Formula; Space group; System; Functional; Remark; Result
PdAs2(111) with a SrMg2N2(0001) overlayer, fit 2; -; -; ML-r2SCAN+rVV10; this method failed a lab check; separation work 1.60 J/m^2
amorphous 65.5TiO2–17.3Nb2O5–15.5BaO–1.8La2O3 (mol%); -; -; ML-r2SCAN+rVV10; a learned potential made the glass; Young modulus 89 GPa
HfTiNiRh; No. 216; (331) face; ML-r²SCAN; -; work function φ 3.83 eV
AlSb/Al0.6875In0.3125As, strained to InP (001); -; -; ML-HSE06 + spin-orbit coupling; this method failed a lab check; VBM of AlSb relative to In0.3125Al0.6875As 0.77 eV
Cd4NaBiAs4; No. 10; -; ML-r²SCAN; -; E_form -0.22 eV atom⁻¹
Y6TeSe3S2; No. 12; Y hopping between interstitial positions, path: the easiest; ML-r2SCAN+rVV10 on a learned potential's paths; -; migration energy 1.08 eV
Mn5Cd5Sn4N12; No. 6; -; ML-r²SCAN; -; bulk modulus 116 GPa
La5Pt2In; No. 140; -; ML-r²SCAN; -; E_form -0.85 eV atom⁻¹
Pd(111) with an InN(11-20) overlayer, fit 2; -; -; ML-r2SCAN+rVV10; this method failed a lab check; separation work 2.62 J/m^2
U8ZrOs2Tc; No. 44; (013) face; ML-r2SCAN+rVV10; -; surface energy γ 2.38 J/m^2
PbHfO3/SrTiO3, strained to SrTiO3 (001); -; -; an ML model of a dielectric-dependent hybrid + spin-orbit coupling; this method failed a lab check; CBM of SrTiO3 relative to PbHfO3 -0.28 eV
TiRhCuZn; No. 216; -; ML-r²SCAN; -; E_form -0.44 eV atom⁻¹